Estimated by a model fitted to DFT

Task: estimate the estimated r²SCAN+rVV10 result for the TiAl(101)–Si-terminated La₂SiO₅(010) (X1 oxyorthosilicate structure) interface (remark: this method failed a lab check: a work of adhesion's change between two substrates).
Answer: work of separation 1.19 J/m²

Task: estimate the estimated r²SCAN+rVV10 result for cubic Ir(110) covered by cubic Nb₃Sn(110).
Answer: work of separation 6.39 J/m²

Task: estimate the estimated r²SCAN+rVV10 result for R-3c AlF3(01-12) on Pnma Ca2Sn(100).
Answer: work of separation 0.76 J/m²

Q: What does estimated r²SCAN+rVV10 give for P63/mcm Zr5Si3(10-10) on Ia-3 Sc2O3(110) (remark: this method failed a lab check: work of separation)?
A: The work of separation is 1.93 J/m².

Q: What does estimated r²SCAN+rVV10 give for orthorhombic Ca₂Si(100) covered by orthorhombic Pd₂B(010) (remark: this method failed a lab check: work of separation)?
A: The work of separation is 2.25 J/m².

Q: What does estimated r²SCAN+rVV10 give for orthorhombic W₂C(010) covered by α-Ta(111)?
A: The work of separation is 6.08 J/m².

Q: What does estimated r²SCAN+rVV10 give for F-43m GaP(111)B on R-3m Sb2Te3(0001)?
A: The work of separation is 0.45 J/m².

Task: estimate the estimated r²SCAN+rVV10 result for cubic YIr₂(100) covered by tetragonal MoO₂(001).
Answer: work of separation 2.33 J/m²

Task: estimate the estimated r²SCAN+rVV10 result for body-centered tetragonal In(110) covered by α-Al(100).
Answer: work of separation 1.26 J/m²

Q: What does estimated r²SCAN+rVV10 give for I4/mcm Zr2Si(211) on P63/mmc Tc(0001)?
A: The work of separation is 4.16 J/m².

Task: estimate the estimated r²SCAN+rVV10 result for α-W(110) covered by tetragonal Cr₅B₃(001).
Answer: work of separation 6.59 J/m²

Task: estimate the estimated r²SCAN+rVV10 result for cubic C(110) covered by monoclinic HgCdO₂(111̄).
Answer: work of separation 1.76 J/m²

Q: What does estimated r²SCAN+rVV10 give for orthorhombic Ca₂Sn(001) covered by tetragonal Hf₅Te₄(110) (remark: this method failed a lab check: work of separation)?
A: The work of separation is 0.82 J/m².

Task: estimate the estimated r²SCAN+rVV10 result for Im-3m V(100) on I-42d AgAlTe2(110) (remark: this method failed a lab check: work of separation).
Answer: work of separation 2.17 J/m²

Q: What does estimated r²SCAN+rVV10 give for Cmcm KCuO2(110) on P63/mmc YCuO2(11-20)?
A: The work of separation is 1.13 J/m².

Q: What does estimated r²SCAN+rVV10 give for Im-3m Na(110) on P63/mmc La(0001)?
A: The work of separation is 0.88 J/m².

Task: estimate the estimated r²SCAN+rVV10 result for the Ba(110)–TaN-terminated TaN(112̄1) (ε-TaN structure) interface (remark: this method has passed no lab check, and failed one on pairs that react).
Answer: work of separation 1.98 J/m²

Q: What does estimated r²SCAN+rVV10 give for rhombohedral MoS₂(0001) covered by α-W(110) (remark: this method failed a lab check: work of separation)?
A: The work of separation is 1.47 J/m².

Q: What does estimated r²SCAN+rVV10 give for cubic V₃Si(100) covered by orthorhombic ZrSi(010)?
A: The work of separation is 3.42 J/m².

Q: What does estimated r²SCAN+rVV10 give for hexagonal La(0001) covered by monoclinic TaSb₂(101̄)?
A: The work of separation is 2.36 J/m².

Q: What does estimated r²SCAN+rVV10 give for Al3Sc(111) on ZrN(110) (rock salt structure) (remark: this method has passed no lab check, and failed one on pairs that react)?
A: The work of separation is 2.97 J/m².

Q: What does estimated r²SCAN+rVV10 give for hexagonal Zr₃Al₃C₅(0001) covered by delafossite PtCoO₂(011̄2)?
A: The work of separation is 3.18 J/m².

Q: What does estimated r²SCAN+rVV10 give for cubic BaNbO₃(100) covered by monoclinic CuAl(101̄)?
A: The work of separation is 1.66 J/m².

Task: estimate the estimated r²SCAN+rVV10 result for cubic CeO₂(110) covered by cubic ZnSe(100).
Answer: work of separation 1.15 J/m²

Task: estimate the estimated r²SCAN+rVV10 result for the Os(0001)–TiSi-terminated Ti₅Si₃(0001) (Mn5Si3 structure) interface (remark: this method has passed no lab check, and failed one on pairs that react).
Answer: work of separation 5.28 J/m²

Task: estimate the estimated r²SCAN+rVV10 result for cubic ScPt₃(100) covered by cubic NbC(100).
Answer: work of separation 2.89 J/m²

Task: estimate the estimated r²SCAN+rVV10 result for β′-NbRu(110) covered by orthorhombic RuB₂(100).
Answer: work of separation 4.68 J/m²

Task: estimate the estimated r²SCAN+rVV10 result for TiSi2-type RuAl₂(001) covered by α-W(110) (remark: this method failed a lab check: work of separation).
Answer: work of separation 4.38 J/m²

Task: estimate the estimated r²SCAN+rVV10 result for trigonal Sc₂C(0001) covered by hexagonal TaS₂(0001).
Answer: work of separation 4.32 J/m²

Q: What does estimated r²SCAN+rVV10 give for Ima2 Ca2Al2O5(010) on P42/mmc PtS(101)?
A: The work of separation is 1.36 J/m².

Q: What does estimated r²SCAN+rVV10 give for trigonal SnS₂(0001) covered by enargite-type Cu₃PSe₄(010)?
A: The work of separation is 0.32 J/m².

Task: estimate the estimated r²SCAN+rVV10 result for tetragonal BaTiO₃(100) covered by perovskite Ti₃AlN(100) (remark: this method failed a lab check: work of separation).
Answer: work of separation 3.78 J/m²